Wherever a method is named below, the value is a machine-learned estimate of what it would give, not a calculation or measurement. Some random noise has been added.

Here the interfacial dopant segregation energy for Cu at an interstitial site located at the Si (100)/a-Nb2O5 boundary (remark: an idealized interface; a learned potential made the glass) is given by estimated r²SCAN as about -1.1 eV.
This section concerns Fe at an interstitial site at the interface of SiGe (110) with an overlayer of Gd3Si5 (AlB2 type with ordered vacancies) (remark: an idealized interface), whose segregation energy per dopant atom in estimated r²SCAN is -3.53 eV.
The estimated r²SCAN number for the dopant segregation energy (best interface site relative to the semiconductor interior, negative if the interface is preferred) of the Zn interstitial at the buried interface of Ca5Si3 (relaxed from COD 1525743)-covered Ge (111) (remark: an idealized interface) is -2.9 eV.
Entry for the Ni3Ge/Si (111) heterointerface hosting one B atom in place of a host Si atom (remark: an idealized interface): estimated r²SCAN solute segregation energy (energy with the dopant at its preferred interface site less that with it in the semiconductor) = -0.8 eV.
The value we adopt for the estimated r²SCAN minimum segregation energy (interface minus semiconductor interior, at the most favourable site) of an interface between Na and SiGe (100) containing substitutional Sn on the Si site (remark: an idealized interface) is about 0.03 eV.
Next is an interface between Ti5Si3 and Ge (100) containing P occupying one Ge site (remark: an idealized interface), where estimated r²SCAN puts the bulk-to-interface segregation energy at -1.88 eV.
What does estimated r²SCAN give for the dopant segregation energy (positive if the dopant prefers the semiconductor interior to every interface site) of In at a site normally held by Ge located at the Ge (110)/Ni2Ge boundary (remark: an idealized interface)? -0.8 eV.
Our estimated r²SCAN estimate of the interfacial segregation energy for the Bi_Si substitutional defect at the buried interface of Yb-covered Si (111) (remark: an idealized interface) is -1.0 eV.
Modelling Se on a host lattice site in the interfacial region of Re/Si (111) (remark: an idealized interface) with estimated r²SCAN, one finds that the dopant segregation energy (positive if the dopant prefers the semiconductor interior to every interface site) is about -1.8 eV.
For an interstitial Hf atom at the interface of WGe2 on Si (100) (remark: an idealized interface), estimated r²SCAN gives the segregation energy as about -2.4 eV.
The estimated r²SCAN interfacial dopant segregation energy for C substituting for Si at an interface site in the Au/SiGe (110) stack (remark: an idealized interface) is about -0.05 eV.
The estimated r²SCAN prediction for the interface segregation energy of Fe at an interstitial site at the buried interface of IrGa (relaxed from COD 1523837)-covered Si (110) (remark: an idealized interface) is -2.7 eV.
If you need the interfacial segregation energy for a substitutional Mg atom at the buried interface of BaGe6 (relaxed from COD 4341768)-covered Si (100) (remark: an idealized interface), estimated r²SCAN gives about -2.7 eV.
